Approximate values: calculated results with some random noise added.

The short answer is that the approximate HSE06 E_bind (neutral pair from neutral constituents, positive = bound) for the Mg–vacancy complex (Mg_{Ti}–V_{O}) in rutile (TiO2) (remark: sensitive to the host's soft mode) is 5.8 eV.
If you need the electron barrier from the substrate into the film for Pnnm FeP2(101) on C2/m Al2O3(100), approximate r2SCAN+rVV10 with HSE06 band edges gives -2.2 eV.
In this work, the transition level ε(1-/0) measured down from the CBM for a sulfur–tungsten divacancy (V_{S}–V_{W}) in 2H-WS2 (remark: a lower state of v_S–v_W(-1) may be missing) at the approximate HSE06 level is about 1.1 eV.
Density functional theory with approximate r²SCAN puts the E_bind (F_{O}^• + V_{O}^× -> (F_{O}-V_{O})^•, positive = bound) for the F–vacancy complex (F_{O}–V_{O}) in MgO at -0.08 eV.
Within approximate r²SCAN, the highest transition-state energy among solute hops for vacancy-assisted diffusion of substitutional Zn on Al sites in Al comes to 0.67 eV.
Approximate HSE06 | arsenic occupying the phosphorus site at the boundary between the In0.5Al0.5P layer and the underlying In0.5Ga0.5P(001) (1.55·10¹⁴ at./cm²) | dopant energy in bulk In0.5Al0.5P relative to bulk In0.5Ga0.5P | 0.03 eV
